ML estimates for known or invented materials (not first-principles results).

[ML-DD-RSH-CAM] Mg3Se2Te (Cc), N_{Te} defect (remark: further charges may be stable): transition level ε(+/0) measured from the VBM = 0.37 eV
[an ML model of a dielectric-dependent hybrid + SOC] KxNa1−xNbO3 (x = 0.5)/LaxY1−xScO3 (x = 0.5) heterostructure (substrate: Ba0.5Sr0.5TiO3(001)) (remark: this method failed a lab check): conduction band offset ΔEc (positive if lower in K0.5Na0.5NbO3) = 3.30 eV